Estimated by a model fitted to DFT

When Ce(001) deposited on TaN(110) (rock salt structure) is calculated with estimated r2SCAN+rVV10 (remark: this method has passed no lab check, and failed one on pairs that react), the interfacial cleavage energy is 3.75 J/m2.
We ran estimated r2SCAN+rVV10 on Hf2Ge(112) (I4/mcm)/AlN(0001)B (P6_3mc) (remark: this method failed a lab check: work of separation) and found that its work of separation (WoS) is 2.76 J/m2.
We ran estimated r2SCAN+rVV10 on P6/mmm YCu5(10-10) on I4/mmm In(110) and found that its work of separation (WoS) is 2.01 J/m2.
When Ni2In3(10-10) (P-3m1)/LuIr2(111) (Fd-3m) is calculated with estimated r2SCAN+rVV10, the work of separation (WoS) is 3.46 J/m2.
When Rh(001) on Mg-ended KMgF3(001) (cubic perovskite structure) is calculated with estimated r2SCAN+rVV10 (remark: this method failed a lab check: a work of adhesion's change between two substrates), the interfacial cleavage energy is 0.65 J/m2.
We ran estimated r2SCAN+rVV10 on HfO2(111) (Fm-3m)/MgF2(101) (P4_2/mnm) and found that its work of separation (WoS) is 1 J/m2.
When Mo3B2(201) (P4/mbm)/TaSb2(20-1) (C2/m) is calculated with estimated r2SCAN+rVV10, the work of separation (WoS) is 2.23 J/m2.
When Nb5B6(010) (Cmmm)/Sm2O2Te(101) (I4/mmm) is calculated with estimated r2SCAN+rVV10 (remark: this method failed a lab check: work of separation), the work of separation (WoS) is 2.14 J/m2.